Task: estimate the ML-r2SCAN+rVV10 result for a neutral Cu-site vacancy in SrCuS₂ [P4/nmm] (Cu-rich conditions).
Answer: formation enthalpy 0.8 eV

Task: estimate the ML-r²SCAN result for Te and Pd on each other's sites in La4Pd3Te8 [P-4m2] (charge: 0).
Answer: antisite pair formation energy (nearby sites) 1.8 eV

Q: What does ML-r²SCAN give for Sr₂TiIrO₆ [P2₁/c]?
A: The estimated VBM–CBM gap is 0.0 eV.

Q: What does ML-r2SCAN with HSE06 band edges give for a Ru₂P/GaN(0001̄) Schottky junction (remark: this method failed a lab check)?
A: The φBn is 1.1 eV.

Task: estimate the ML-r2SCAN+U result for MgCr₃(SO₄)₆ [R3].
Answer: modulus of rigidity 41 GPa

Task: estimate the ML-r2SCAN+rVV10 with HSE06 band edges result for the cubic SrTiO₃(110)/cubic Rb₂S(110) interface.
Answer: hole barrier from the film into the substrate -1.3 eV

Task: estimate the ML-r2SCAN+rVV10 result for cubic PbS(100) with a chalcopyrite MgGeAs₂(110) overlayer (remark: this method failed a lab check).
Answer: work of separation W_sep 0.6 J/m^2

Q: What does ML-r2SCAN+rVV10 give for the (011̄2) face of Bi₄In₂S₉ [P3̄c1] (from the bulk band edges)?
A: The ionization potential (IP) is 5.3 eV.

Task: estimate the ML-r2SCAN with HSE06's shift result for a-As₀.₆Sn₀.₂₁S₀.₁₄Ge₀.₀₅ (remark: a learned potential made the glass; this method failed a lab check).
Answer: estimated Tauc optical gap 0.5 eV

Q: What does ML-RPBE give for the (131) face of Ti₅Ge₂N₈ [Cmmm]?
A: The adsorption energy of atomic hydrogen at the GGA-RPBE level is -0.6 eV.

Task: estimate the ML-r2SCAN+rVV10 result for MgHfBi₂ [P4/mmm].
Answer: bulk modulus B0 69 GPa

Task: estimate the ML-r²SCAN result for Li₃Ga₂BTe₂S₄ [I4̄2d].
Answer: bulk modulus B0 45 GPa

Q: What does ML-r2SCAN+rVV10 give for BaZnGeBi [P4/nmm]?
A: The ħω_p is 4.7 eV.

Task: estimate the ML-r2SCAN+rVV10 with HSE06 band edges result for the tetragonal LaCuOS(101)/trigonal SrMg₂N₂(0001) interface.
Answer: hole barrier from the film into the substrate -0.1 eV

Q: What does ML-HSE06 + spin-orbit coupling give for InP/In0.25Al0.125Ga0.625P on GaAs(110) (remark: this method failed a lab check)?
A: The electron barrier from the first layer into the second layer is 0.4 eV.

Q: What does ML-HSE06 + spin-orbit coupling give for the Si₀.₂₅Ge₀.₇₅/Si₀.₇₈₁₂₅Ge₀.₂₁₈₇₅ interface on a (001) Si₀.₅Ge₀.₅ substrate (remark: this method failed a lab check)?
A: The hole barrier from the first layer into the second layer is 0.4 eV.